## ordered La5MgSe4.5S1.5 (space group Cm)
ML-r2SCAN results
C11: 113 GPa

## intermetallic Y5PtCu4 (space group P4/mmm)
ML-r2SCAN results
C11: 134 GPa

## Al2Au2Pd3Tb3Ti (space group I4/mmm)
ML-r2SCAN results
C11: 152 GPa

## intermetallic Mg3CuIn3 (space group C2/m)
ML-r2SCAN results
C11: 77 GPa